- monoclinic LaSc₃InGa₃O₁₂ (#4): ML-r2SCAN meta-GGA modulus of elasticity in shear 76 GPa
- trigonal Ba₂SBr₂ (#164): ML-r2SCAN+rVV10 lattice contribution to the thermal conductivity at 300 K (directional average, single isotope per element, r2SCAN + BTE) 1.85 W/mK